Surrogate-model predictions

When As migration by the interstitial mechanism in SiC (P63mc) (4H, charge +3) is calculated with ML-predicted r2SCAN, the kinetic barrier to long-range diffusion is 2.62 eV.
When the Br_O-Se_O pair in ferroelectric orthorhombic HfO2 is calculated with ML-estimated HSE06 (remark: shallow levels aren't counted), the +7/+5 thermodynamic level (from VBM) is 0.38 eV.
When the Hf_Al-S_O pair in θ-Al2O3 is calculated with ML-predicted HSE06 (remark: shallow levels aren't counted), the transition level above valence band (0/-1) is 5.51 eV.
We ran estimated HSE06 on Ti on the Al site paired with a K interstitial in w-AlN and found that its binding energy when E_F lies at the conduction band's bottom is 1.03 eV.